Surrogate-model predictions for materials that may not exist

ML-r2SCAN+rVV10 gives the cubic perovskite-structured KTaO₃(110)/Sb(0001) interface (remark: this method failed a lab check) a contact angle (CA) of 90 deg.
ML-r2SCAN+rVV10 predicts that the rock salt-structured KBr(001)/Cd(0001) interface (remark: this method failed a lab check) has a contact angle (CA) of 112 deg.